Approximate values from a learned model for materials that may not exist

Formula, Theory, VBO (film relative to the substrate) [eV]
NaTlO2(10-14) [R-3m]/Se(10-10) [P3_121] junction, ML-r2SCAN+rVV10 with HSE06 band edges, -1.10
"Ga2O3(100) [C2/m]/CuI(100) [F-43m] junction, coincidence cell 2", ML-r2SCAN+rVV10 with HSE06 band edges, -3.30
AgAlO2(10-10) [P6_3/mmc]/Na2S(111) [Fm-3m] junction, ML-r2SCAN+rVV10 with HSE06 band edges, -1.29
AlF3(01-12) [R-3c]/ZrO2(100) [P4_2/nmc] junction, ML-r2SCAN+rVV10 with HSE06 band edges, -5.79
YTaO4(001) [P2/c]/LaAlO3(01-12) [R-3c] junction, ML-r2SCAN+rVV10 with HSE06 band edges, -1.71
Sr3SiO5(110) [P4/ncc]/WSe2(0001) [P6_3/mmc] junction, ML-r2SCAN+rVV10 with HSE06 band edges, -0.06
Pn-3m Cu2O(110) on Fd-3m Ge(100), ML-r2SCAN+rVV10 with HSE06 band edges, -1.12
Fm-3m Cs2TeCl6(100) on I4/mmm Cs2HgO2(001), ML-r2SCAN+rVV10 with HSE06 band edges, -1.10